Surrogate-model predictions for materials that may not exist (not first-principles results).

Calculations on GaInCa2O5 [Cmc21] (temperature: 300) with ML-DFT (r2SCAN) yield an isotopically pure average lattice thermal conductivity at room temperature (r2SCAN, BTE) of 5 W m-1 K-1.
Calculations on Co2SO6 [P42/mnm] (at 300 K) with ML-r2SCAN+U yield a monoisotopic lattice thermal conductivity of 46 W m-1 K-1.
Calculations on La2Ca3O6 [I4/mmm] (temperature: 300 K) with ML-DFT (r2SCAN) yield a monoisotopic lattice thermal conductivity of 2.6 W m-1 K-1.
Calculations on FeMg5O6 [C2/m] (temperature: 300 K) with ML-r2SCAN+U yield a monoisotopic lattice thermal conductivity of 21 W m-1 K-1.
Calculations on C8H28Cl8N4O2Sn [P-1] (temperature: 300) with ML-DFT (r2SCAN) yield an isotopically pure average lattice thermal conductivity at room temperature (r2SCAN, BTE) of 0.9 W m-1 K-1.
Calculations on Cr2FeCoI4F6 [C2/m] (at 300 K) with ML-r2SCAN+U+rVV10 yield a monoisotopic lattice thermal conductivity of 2.8 W m-1 K-1.
Calculations on Li9K9Cs3P13 [P3m1] (temperature: 300 K) with ML-r2SCAN+rVV10 yield a monoisotopic lattice thermal conductivity of 0.9 W m-1 K-1.
With ML-DFT (r2SCAN), we obtain for Hf7Ca2O16 [R-3] (temperature: 300 K) a monoisotopic lattice thermal conductivity of 5 W m-1 K-1.
With ML-DFT (r2SCAN), we obtain for ZnCdSe2 [P-4m2] an isotopically pure average lattice thermal conductivity at room temperature (r2SCAN, BTE) of 7 W m-1 K-1.
Calculations on AlAgCs2Sb2 [Imm2] (temperature: 300) with ML-r2SCAN+rVV10 yield an isotopically pure average lattice thermal conductivity at room temperature (r2SCAN, BTE) of 0.8 W m-1 K-1.
With ML-DFT (r2SCAN), we obtain for Ag2O [Fm-3m] (temperature: 300 K) a monoisotopic lattice thermal conductivity of 2.9 W m-1 K-1.
With ML-DFT (r2SCAN), we obtain for CaTeO3 [Pbca] (temperature: 300) an isotopically pure average lattice thermal conductivity at room temperature (r2SCAN, BTE) of 1.6 W m-1 K-1.
Calculations on KCuFe2S4 [Cc] (at 300 K) with ML-DFT (r2SCAN) yield a monoisotopic lattice thermal conductivity of 1.0 W m-1 K-1.
Calculations on Ca2Ba2As2O [P21/m] with ML-r2SCAN+rVV10 yield an isotopically pure average lattice thermal conductivity at room temperature (r2SCAN, BTE) of 2.3 W m-1 K-1.
With ML-r2SCAN+rVV10, we obtain for Ga3In3Al10Ge2Sb16 [Cm] (temperature: 300) an isotopically pure average lattice thermal conductivity at room temperature (r2SCAN, BTE) of 12 W m-1 K-1.
With ML-DFT (r2SCAN), we obtain for WBe3ZnN4 [R3m] an isotopically pure average lattice thermal conductivity at room temperature (r2SCAN, BTE) of 25 W m-1 K-1.
With ML-DFT (r2SCAN), we obtain for CaSiP2 [P41212] (temperature: 300 K) a monoisotopic lattice thermal conductivity of 2.2 W m-1 K-1.
With ML-DFT (r2SCAN), we obtain for MgGa2GeN4 [I-42m] an isotopically pure average lattice thermal conductivity at room temperature (r2SCAN, BTE) of 101 W m-1 K-1.
Calculations on SnNiSi2O6 [P-4m2] (temperature: 300 K) with ML-DFT (r2SCAN) yield a monoisotopic lattice thermal conductivity of 2.3 W m-1 K-1.
With ML-r2SCAN+rVV10, we obtain for CaCsSb [P4/nmm] (temperature: 300 K) a monoisotopic lattice thermal conductivity of 1.5 W m-1 K-1.
With ML-r2SCAN+rVV10, we obtain for Sn3MgBr8 [R-3m] (temperature: 300 K) a monoisotopic lattice thermal conductivity of 0.9 W m-1 K-1.
Calculations on InLiK2As2 [Cmce] with ML-DFT (r2SCAN) yield an isotopically pure average lattice thermal conductivity at room temperature (r2SCAN, BTE) of 2.0 W m-1 K-1.
With ML-r2SCAN+U, we obtain for Fe8NiZn3O16 [P-4m2] (temperature: 300 K) a monoisotopic lattice thermal conductivity of 19 W m-1 K-1.
With ML-DFT (r2SCAN), we obtain for Ag2NaGe3As3O15 [P3] (temperature: 300 K) a monoisotopic lattice thermal conductivity of 2.4 W m-1 K-1.
With ML-DFT (r2SCAN), we obtain for Na3Sr3Bi2P [P-62m] (at 300 K) a monoisotopic lattice thermal conductivity of 1.5 W m-1 K-1.
With ML-DFT (r2SCAN), we obtain for Sr3Lu2O6 [I4/mmm] (at 300 K) a monoisotopic lattice thermal conductivity of 2.3 W m-1 K-1.
With ML-r2SCAN+U, we obtain for Fe3B7O13F [R3c] (temperature: 300 K) a monoisotopic lattice thermal conductivity of 11 W m-1 K-1.
With ML-DFT (r2SCAN), we obtain for ZrLiON [Cmcm] (temperature: 300 K) a monoisotopic lattice thermal conductivity of 14 W m-1 K-1.
With ML-r2SCAN+rVV10, we obtain for HgMg2Te3 [Cc] an isotopically pure average lattice thermal conductivity at room temperature (r2SCAN, BTE) of 1.2 W m-1 K-1.
With ML-r2SCAN+U, we obtain for MnZn3FeF10 [P-6m2] (at 300 K) a monoisotopic lattice thermal conductivity of 4 W m-1 K-1.
Calculations on Sc2Mn3GeS8 [P63/m] (at 300 K) with ML-r2SCAN+rVV10 yield a monoisotopic lattice thermal conductivity of 1.9 W m-1 K-1.
With ML-r2SCAN+U, we obtain for Al3CoZn2O8 [R-3m] (temperature: 300 K) a monoisotopic lattice thermal conductivity of 38 W m-1 K-1.